Estimates for ideal, clean interfaces

We ran ML-r²SCAN+rVV10 on kagome CoSn (10-10) on a hexagonal Ho (0001) substrate and found that its work of separation per unit area is 3.34 J/m^2.